Calculated results with some random noise added

## diamond-cubic Ge, H_i-Sb_Ge associate
approximate HSE06 results
E_bind (Sb_Ge (q = +1) + H_i (q = -1) → (Sb_Ge–H_i) (q = 0), positive means attraction): 0.85 eV

## β-Ga2O3, diffusion of interstitial gold, charge state +1
approximate HSE06 results
migration energy barrier along the [0 1 0] direction: 0.36 eV

## rutile GeO2, N_O-Al_Ge associate
approximate HSE06 results
E_bind (Al_Ge (q = -1) + N_O (q = -1) → (Al_Ge–N_O) (q = -2), positive means attraction): -1.07 eV

## rutile SnO2 (space group P4_2/mnm, No. 136), Sb_Sn-Ga_Sn associate
approximate HSE06 results
E_bind (n-type limit, EF = Ec, positive means attraction): 0.64 eV

## HfZrO4 (space group Pc), Ga on Hf's site next to Y on Hf's site, an ordered alloy
approximate HSE06 results
E_bind (Ga_Hf (q = 0) + Y_Hf (q = -1) → (Ga_Hf–Y_Hf) (q = -1), positive means attraction): 0.06 eV

## zircon-type HfSiO4, H_i-Y_Hf associate
approximate HSE06 results
E_bind (n-type limit, EF = Ec, positive means attraction): -0.26 eV

## molybdenite (MoS2) (space group P6_3/mmc, No. 194), Va_Mo-W_Mo associate
approximate HSE06 results
E_bind (neutral pair from neutral constituents, positive means attraction): 0.27 eV

## alpha-quartz SiO2 (space group P3221), Mg on Si's site next to N on O's site
approximate HSE06 results
remark: Mg_Si–N_O(-3) may not be converged; Mg_Si–N_O can rearrange into a lower defect
E_bind (n-type limit, EF = Ec, positive means attraction): -2.26 eV

## alpha-Al2O3 (space group R-3c, No. 167), H_i-C_O associate
approximate HSE06 results
remark: C_O–H_i(+5) may not be converged; the host may rearrange around C_O–H_i(+5); C_O(+4) may not be converged
E_bind (C_O (q = +4) + H_i (q = +1) → (C_O–H_i) (q = +5), positive means attraction): -0.94 eV

## zinc-blende GaP, diffusion of interstitial carbon, charge state +2
approximate r²SCAN results
E_mig for 3D diffusion: 1.46 eV

## diamond (C), Si_C-N_C associate
approximate HSE06 results
E_bind (EF = Ev + Eg/2, positive means attraction): 1.4 eV

## monoclinic HfO2 (space group P21/c), S on O's site next to Ti on Hf's site
approximate HSE06 results
E_bind (S_O (q = +4) + Ti_Hf (q = 0) → (S_O–Ti_Hf) (q = +4), positive means attraction): 1.69 eV

## cubic BN, Va_N-Va_B associate
approximate HSE06 results
(0/+) donor level above the valence band: 1.95 eV

## CaF2 (space group Fm-3m), Zn migration by the interstitial mechanism, fluorite-type, charge +2
approximate HSE06 results
E_mig for 3D diffusion: 1.78 eV

## ZnO (space group P63mc), Ag migration by the interstitial mechanism, wurtzite, charge +1
approximate r²SCAN results
Em in the (0 0 1) plane: 0.53 eV

## orthorhombic NiSi, Va_Ni-mediated Sn_Ni diffusion
approximate r²SCAN results
migration energy barrier along the [0 1 0] direction: 2.9 eV